At the ML-r2SCAN level, Ca5Cr6Ga12Co6 in #12 shows a reflectance at the local minimum of the reflection spectrum of 49.2 %. According to ML-HSE06, NaMgIrH6 in #215 has an estimated Eg (with SOC) of 4.65 eV. According to ML-r2SCAN, Mg6ZrBi in #38 has an ε2^inter(1.25 eV) of 40.4. According to ML-r2SCAN, Sc2ZrRu3Si3 in Amm2 has an elastic stiffness constant C66 of 135.6 GPa. According to ML-r2SCAN, CaAgSi in #44 has an absorptive part ε2 of the complex permittivity for 633 nm light of 15.9. At the ML-r2SCAN level, the (10-10) surface plane of zirconium monosulfide in #189 shows a tensile surface stress τ averaged over in-plane directions of 0.85 N/m. According to ML-r2SCAN and r2SCAN+rVV10, GeOS in #14 has an optical birefringence of 0.267. According to ML-r2SCAN, Hf6Mn9Ag8Sn2Au3 in R-3m has an elastic stiffness constant C12 of 78 GPa. At the ML-r2SCAN+rVV10 level, Ca3Mg14TlIn6Hg2 in #1 shows a D(EF) of 0.319 per eV per atom. According to ML-r2SCAN, MgSc4Cu2Ge3 in #11 has an E of 133 GPa. According to ML-r2SCAN with spin–orbit coupling, C13H16Ru in #2 has a spin-splitting coefficient αVB of 0.0000 eV Å. At the ML-r2SCAN level, Mg2AuPb in #59 shows a square root of the mean-square Fermi velocity of 11.0 ×10⁵ m/s.